Machine-learning estimates

monoclinic BiGaTe (Pm) | ML-r2SCAN+rVV10 and r2SCAN | square of the maximum thickness-mode electromechanical coupling factor: 3.64 %
Cu2MgSiSe3Te (Cm) | ML-DFT-r2SCAN | longitudinal speed of sound: 4.45 km s⁻¹
orthorhombic RbSc₃F₁₀ (Pmma) | ML-DFT-r2SCAN | hole effective mass along the c axis: 12.7 m₀
monoclinic Ba₄La₈SiSn₃Te₈ (Cm) | ML-DFT-r2SCAN | ρλ along the worst axis: 79 ×10⁻¹⁶ Ω m²
orthorhombic Sr₂In₂O₅ (Ima2), Ni on the In site | ML-r2SCAN with HSE06 band edges (remark: further charges may be stable) | (+1/0) level's depth below the conduction band minimum: 2.30 eV
tetragonal Y₂Zn₄NiGe₂Pd (I-4m2) | ML-DFT-r2SCAN | real part of the relative permittivity at 633 nm: 0.4
tetragonal Ba₂SbH (P4/nmm) | ML-r2SCAN+rVV10 | phonon free energy at 200 K: 11.5 meV/atom
orthorhombic Ca₆Rh₂Pt (Immm) | ML-DFT-r2SCAN | √⟨v_F²⟩: 3.35 ×10⁵ m/s
orthorhombic CaGe(SbO₄)₂ (Pnma) | ML-DFT-r2SCAN | predicted lowest direct energy gap with spin–orbit effects: 2.33 eV
orthorhombic MnH₂Te₂ (Cmmm) | ML-r2SCAN+rVV10 | ρ0λ product: 32.9 ×10⁻¹⁶ Ω m²
monoclinic La₄Zn₃O₉ (Cc) | ML-r2SCAN shifted to the HSE06 gap | predicted onset energy in excess of the band gap Eg: 0.464 eV
orthorhombic Mo₃ZnB₃ (Cmcm) | ML-DFT-r2SCAN | transport spin polarisation: -1 %